Machine-learning estimates for materials that may not exist (not calculations)

cubic intermetallic TiNiAuCa (space group F-43m, no. 216) was studied in ML-DFT-r2SCAN, where its absorption of a small sphere in water (700 to 1350 nm) equals 7.33 μm²/μm³.
Within ML-DFT-r2SCAN, hexagonal ScPt3B2 (scandium platinum boride) (space group P6/mmm, no. 191) is found to have an absorption of a small sphere in water (700 to 1350 nm) of 6.25 μm²/μm³.
Within ML-DFT-r2SCAN, tetragonal intermetallic Mg2TaPt4Au8 (space group P4/mmm, no. 123) is found to have an absorption of a small sphere in water (700 to 1350 nm) of 4.11 μm²/μm³.
Within ML-DFT-r2SCAN, Yb3YC (space group Pm-3m) is found to have an absorption of a small sphere in water (700 to 1350 nm) of 9.2 μm²/μm³.
Within ML-DFT-r2SCAN, trigonal intermetallic Ti4Hg2Zn3 (space group P-3m1, no. 164) is found to have an absorption of a small sphere in water (700 to 1350 nm) of 5.10 μm²/μm³.
cubic intermetallic YMgNiPd (space group F-43m, no. 216) was studied in ML-DFT-r2SCAN, where its absorption of a small sphere in water (700 to 1350 nm) equals 4.92 μm²/μm³.
orthorhombic Y8CoSi16Ni3Au4 (space group Amm2, no. 38) was studied in ML-DFT-r2SCAN, where its absorption of a small sphere in water (700 to 1350 nm) equals 6.16 μm²/μm³.
Li6Ga5Al (space group Immm) was studied in ML-DFT-r2SCAN, where its absorption of a small sphere in water (700 to 1350 nm) equals 5.12 μm²/μm³.
Y2InGe2 (space group P4/mbm) was studied in ML-DFT-r2SCAN, where its absorption of a small sphere in water (700 to 1350 nm) equals 4.53 μm²/μm³.
Within ML-DFT-r2SCAN, tetragonal intermetallic AgAl2 (space group I4/mcm, no. 140) is found to have an absorption of a small sphere in water (700 to 1350 nm) of 2.15 μm²/μm³.
Pt2Zn (space group P2/m) was studied in ML-DFT-r2SCAN, where its absorption of a small sphere in water (700 to 1350 nm) equals 4.02 μm²/μm³.
Within ML-DFT-r2SCAN, In5OZn4 (space group P4/mmm) is found to have an absorption of a small sphere in water (700 to 1350 nm) of 1.79 μm²/μm³.